formula & theory & remark & Young's modulus E [GPa] \\
\hline
a-Se0.44Pb0.37As0.19 & ML-r²SCAN+rVV10 & a learned potential made the glass & 23.0 \\